Rough figures, taken from calculations and perturbed at random

approximate r2SCAN gives Hf migration by the vacancy mechanism in TiO2 [I41/amd] (anatase, on Ti's site, paired with a vacancy of Ti, charge -4) (remark: The r2SCAN search in 216 sites also met a path whose top is at only about 2.3 eV) an energy barrier for diffusion (excluding formation) (within the (1 0 -1) plane) of 2.35 eV.
approximate r2SCAN gives Co atom at an interstitial site in the 0 charge state in HfSiO4 [I41/amd] (zircon-type, unpaired electrons: 1) an activation energy for migration (along [0 0 1]) of 0.42 eV.